Approximate values from a learned model for materials that may not exist (not first-principles results)

## amorphous Al68P32 oxide
ML-r²SCAN+rVV10 results
remark: a learned potential made the glass
energy of formation: -2.9 eV/atom

## Ir(111)–ML Bi₂Se₃ interface
ML-r²SCAN+rVV10 results
unrelaxed work of separation W_sep: 1.3 J m⁻²

## amorphous Ta30Te30Se40
ML-r2SCAN meta-GGA results
remark: a learned potential made the glass
static dielectric constant ε0: 18

## Li3Mg2Sc4Pt2 [Cm]
ML-GGA-PBEsol results
electrical resistivity at 300 K: 62 μΩ-cm

## NbCrN/6H-SiC(0001) metal-semiconductor junction
ML-r2SCAN meta-GGA results
interface energy E_int: 0.4 J m⁻²

## Ca₃HfO₅ [P6₃/mmc, #194]
ML-HSE06 hybrid DFT results
estimated energy band gap: 3.6 eV

## Cu2SiS3 [Cmc21], Cu migration by the interstitial mechanism, charge: 1, path: the easiest
ML-HSE06 on a learned potential's paths results
barrier height for migration: 0.1 eV

## glassy Cu₀.₇₃B₀.₁₄Sc₀.₁₃
ML-r2SCAN meta-GGA results
remark: a learned potential made the glass
energy of formation: -0.1 eV/atom

## ordered Cs₀.₂Na₀.₈Cl [Immm, #71]
ML-r²SCAN+rVV10 results
electron effective mass m*: 0.4 m_0

## CaAl₂Te₄ [P4/nbm, #125], Li-for-Ca substitution
ML-r²SCAN+rVV10 with HSE06 band edges results
remark: further charges may be stable
E(0/−1) - E_VBM: 0.1 eV

## EuCd₂GeS₄ [I4̄2m, #121]
ML-r2SCAN meta-GGA results
heat of formation: -1.0 eV/atom

## monolayer TiS3 on VTe2
ML-r²SCAN+rVV10 with HSE06 band edges results
remark: this method failed a lab check
Schottky barrier to the conduction band: 0.4 eV